formula, functional, remark, ΔE_c (insulator relative to the semiconductor) [eV]
amorphous Be0.9Ti0.1O1.1 on GaN, ML-r2SCAN with hybrid band edges, a learned potential made the glass; this method failed a lab check, 2.03
WSe2 monolayer–HfO2 interface, ML-r2SCAN with hybrid band edges, a learned potential made the glass; this method failed a lab check, 1.53